Compound & Symmetry & Case & Method & Remark & Result \\
\hline
Sm2MgSe4 & Fd-3m & magnesium monovacancy, in the growth that favours it most & ML-r²SCAN+rVV10 with HSE06 band edges & further charges may be stable & defect formation energy with EF halfway between the VBM and CBM 1.6 eV \\
Cu3NbTe4 & P-42m & dysprosium replacing copper, in the growth that favours it most & ML-r²SCAN+rVV10 with HSE06 band edges & further charges may be stable & defect formation energy with EF halfway between the VBM and CBM 2.7 eV \\
MgAsH & C2 & zirconium replacing magnesium & an ML model of the study of a defect (r²SCAN, against HSE06's band edges, with one trapped carrier's self-interaction removed) & further charges may be stable & E_f(defect) at EF = (EV + EC)/2 for the most favorable chemical potentials 2.9 eV \\
YSbO4 & P-1 & hydrogen interstitial defect & an ML model of the study of a defect (r²SCAN, against HSE06's band edges, with one trapped carrier's self-interaction removed) & further charges may be stable & E_f(defect) at EF = (EV + EC)/2 for the most favorable chemical potentials -0.1 eV \\
SrY2O4 & Pnma & F on O's site, in the growth that favours it most & ML-r²SCAN with HSE06 band edges & further charges may be stable & defect formation energy with EF halfway between the VBM and CBM -1.0 eV \\
Li3NbO4 & I-43m & chlorine replacing oxygen, in the growth that favours it most & ML-r²SCAN with HSE06 band edges & further charges may be stable & defect formation energy with EF halfway between the VBM and CBM 1.0 eV \\
Bi2OSe2 & P4/nmm & Sn on Bi's site & an ML model of the study of a defect (r²SCAN+rVV10, against HSE06's band edges) & further charges may be stable & E_f(defect) at EF = (EV + EC)/2 for the most favorable chemical potentials 1.1 eV \\
Mg4GeN4 & P-1 & arsenic replacing germanium, in the growth that favours it most & ML-r²SCAN with HSE06 band edges & further charges may be stable & defect formation energy with EF halfway between the VBM and CBM 0.8 eV \\
FeP4 & C2/c & interstitial H & an ML model of the study of a defect (r²SCAN, against HSE06's band edges) & further charges may be stable & E_f(defect) at EF = (EV + EC)/2 for the most favorable chemical potentials 1.6 eV \\
BaI2Se6 & Cmce & F on Se's site, in the growth that favours it most & ML-r²SCAN with HSE06 band edges & further charges may be stable & defect formation energy with EF halfway between the VBM and CBM 1.0 eV \\
Zn2TaN3 & Cmc21 & oxygen interstitial defect & an ML model of the study of a defect (r²SCAN, against HSE06's band edges) & further charges may be stable & E_f(defect) at EF = (EV + EC)/2 for the most favorable chemical potentials 3.7 eV \\
TiGeO4 & Cmmm & aluminum replacing titanium, in the growth that favours it most & ML-r²SCAN with HSE06 band edges & further charges may be stable & defect formation energy with EF halfway between the VBM and CBM 0.4 eV \\
Dy2O3 & Ia-3 & N on O's site, in the growth that favours it most & ML-r²SCAN with HSE06 band edges & further charges may be stable & defect formation energy with EF halfway between the VBM and CBM 1.7 eV \\
HfZrO4 & P-4m2 & aluminum replacing zirconium, in the growth that favours it most & ML-r²SCAN with HSE06 band edges & further charges may be stable & defect formation energy with EF halfway between the VBM and CBM 0.4 eV \\
Cd4Tc4BrCl3O16 & C2/m & dysprosium replacing cadmium, in the growth that favours it most & ML-r²SCAN with HSE06 band edges & further charges may be stable & defect formation energy with EF halfway between the VBM and CBM 0.7 eV \\
Ag2SnTe2S & Cmc21 & sulfur monovacancy, in the growth that favours it most & ML-r²SCAN with HSE06 band edges & further charges may be stable & defect formation energy with EF halfway between the VBM and CBM 0.9 eV \\
Ca3SnO & Pm-3m & Cl on O's site & an ML model of the study of a defect (r²SCAN, against HSE06's band edges) & further charges may be stable & E_f(defect) at EF = (EV + EC)/2 for the most favorable chemical potentials 1.5 eV \\
HgMgS2 & P-4m2 & aluminum replacing magnesium, in the growth that favours it most & ML-r²SCAN with HSE06 band edges & further charges may be stable & defect formation energy with EF halfway between the VBM and CBM -0.5 eV \\
Ba2ZnO3 & C2/c & lithium interstitial defect & an ML model of the study of a defect (r²SCAN, against HSE06's band edges) & further charges may be stable & E_f(defect) at EF = (EV + EC)/2 for the most favorable chemical potentials 0.8 eV \\
Mg7ZnTe8 & F-43m & tellurium-on-magnesium antisite, in the growth that favours it most & ML-r²SCAN+rVV10 with HSE06 band edges & further charges may be stable & defect formation energy with EF halfway between the VBM and CBM 1.7 eV \\
BaCuScS3 & Cmcm & zirconium replacing copper, in the growth that favours it most & ML-r²SCAN with HSE06 band edges & further charges may be stable & defect formation energy with EF halfway between the VBM and CBM 1.6 eV \\
LiAlSi2As4 & Pc & iron replacing aluminum & an ML model of the study of a defect (r²SCAN, against HSE06's band edges) & further charges may be stable & E_f(defect) at EF = (EV + EC)/2 for the most favorable chemical potentials 1.0 eV \\
Ga3O3(PO4) & R3m & chlorine replacing oxygen, in the growth that favours it most & ML-r²SCAN with HSE06 band edges & further charges may be stable & defect formation energy with EF halfway between the VBM and CBM 0.9 eV \\
AgCuTiTe3 & C2/m & fluorine replacing tellurium & an ML model of the study of a defect (r²SCAN+rVV10, against HSE06's band edges) & further charges may be stable & E_f(defect) at EF = (EV + EC)/2 for the most favorable chemical potentials 1.6 eV \\